compound  method  remark  result
I-42d CdSnAs2(101) on P63/mmc LiO(11-20)  ML-r2SCAN+rVV10 with HSE06 band edges  -  valence-band edge of CdSnAs2 above that of LiO 2.22 eV
rhombohedral NaScO2 (10-14)/tetragonal InGaP2 (100) [zincblende (110)] heterointerface  ML-r2SCAN+rVV10 with HSE06 band edges  -  valence-band edge of NaScO2 above that of InGaP2 -2.16 eV
cubic copper tantalum sulfide (110)/rhombohedral aluminum fluoride (01-12) heterointerface  ML-r2SCAN+rVV10 with HSE06 band edges  -  valence-band edge of Cu3TaS4 above that of AlF3 6.78 eV
hexagonal aluminum nitride (0001)A/tetragonal Ga2AsP (001) [zincblende (100)] heterointerface  ML-r2SCAN+rVV10 with HSE06 band edges  -  valence-band edge of AlN above that of Ga2AsP -2.17 eV
tetragonal dysprosium oxytelluride (103)/cubic YNiBi (110) heterointerface  ML-r2SCAN+rVV10 with HSE06 band edges  4f levels left out  valence-band edge of Dy2O2Te above that of YNiBi -1.35 eV
cubic yttrium dititanate (110)/orthorhombic Y3TaO7 (010) heterointerface  ML-r2SCAN+rVV10 with HSE06 band edges  -  valence-band edge of Y2Ti2O7 above that of Y3TaO7 -0.84 eV
triclinic calcium pyrovanadate (101)/cubic chromium nitride (100) heterointerface  ML-r2SCAN+rVV10 with HSE06 band edges  -  valence-band edge of Ca2V2O7 above that of CrN -3.03 eV
Pnma Sb2S3(100) on Fm-3m Rb2Se(110)  ML-r2SCAN+rVV10 with HSE06 band edges  -  valence-band edge of Sb2S3 above that of Rb2Se -0.29 eV
cubic germanium telluride (100)/paraelectric barium aluminate (0001) heterointerface  ML-r2SCAN+rVV10 with HSE06 band edges  -  valence-band edge of GeTe above that of BaAl2O4 3.82 eV
tetragonal Cu2ZnSiTe4 (110)/cubic zinc sulfide (111)A heterointerface, lattice match 2  ML-r2SCAN+rVV10 with HSE06 band edges  -  valence-band edge of Cu2ZnSiTe4 above that of ZnS 1.39 eV
R-3m NaHF2(11-20) on P4/nmm LaOCl(001)  ML-r2SCAN+rVV10 with HSE06 band edges  -  valence-band edge of NaHF2 above that of LaOCl -2.50 eV
cubic magnesium germanide (111)/In5C3N (0001) [P6_3/mmc] heterointerface, lattice match 2  ML-r2SCAN+rVV10 with HSE06 band edges  -  valence-band edge of Mg2Ge above that of In5C3N 0.84 eV
orthorhombic osmium diphosphide (010)/α-CdP2 (110) heterointerface  ML-r2SCAN+rVV10 with HSE06 band edges  -  valence-band edge of OsP2 above that of CdP2 -0.22 eV
F-43m BP(110) on Pmc21 AlGaN2(100) [wurtzite (11-20)]  ML-r2SCAN+rVV10 with HSE06 band edges  -  valence-band edge of BP above that of AlGaN2 2.20 eV
I-42d MgSiAs2(001) on P-4m2 Si3Ge(110) [diamond structure (100)]  ML-r2SCAN+rVV10 with HSE06 band edges  -  valence-band edge of MgSiAs2 above that of Si3Ge -0.45 eV
orthorhombic yttrium orthoaluminate (100)/trigonal aluminum phosphate (0001) heterointerface  ML-r2SCAN+rVV10 with HSE06 band edges  -  valence-band edge of YAlO3 above that of AlPO4 1.30 eV
silicon carbide (110) [F-43m]/tetragonal strontium molybdate (001) heterointerface  ML-r2SCAN+rVV10 with HSE06 band edges  -  valence-band edge of SiC above that of SrMoO4 3.08 eV
trigonal silica (10-10)/hexagonal silicon nitride (10-10) heterointerface, lattice match 2  ML-r2SCAN+rVV10 with HSE06 band edges  -  valence-band edge of SiO2 above that of Si3N4 -2.11 eV
trigonal BaMg2P2 (0001)/rhombohedral cadmium cyanamide (11-20) heterointerface  ML-r2SCAN+rVV10 with HSE06 band edges  -  valence-band edge of BaMg2P2 above that of CdCN2 1.12 eV
chalcopyrite CaGeN2 (001)/rosiaite-type lead metaantimonate (10-12) heterointerface  ML-r2SCAN+rVV10 with HSE06 band edges  -  valence-band edge of CaGeN2 above that of PbSb2O6 0.97 eV
cubic potassium chloride (110)/cubic zinc selenide (111)B heterointerface, lattice match 2  ML-r2SCAN+rVV10 with HSE06 band edges  -  valence-band edge of KCl above that of ZnSe -2.57 eV
tetragonal PZT 50/50 (100) [perovskite (110)]/tetragonal AlInAs2 (100) [zincblende (110)] heterointerface, lattice match 3  ML-r2SCAN+rVV10 with HSE06 band edges  -  valence-band edge of Pb2ZrTiO6 above that of AlInAs2 -2.40 eV
cubic indium oxide (110)/cuprite cuprous oxide (110) heterointerface  ML-r2SCAN+rVV10 with HSE06 band edges  -  valence-band edge of In2O3 above that of Cu2O -1.90 eV
tetragonal lanthanum oxychloride (001)/orthorhombic SrCaGe (100) heterointerface  ML-r2SCAN+rVV10 with HSE06 band edges  -  valence-band edge of LaOCl above that of SrCaGe -5.01 eV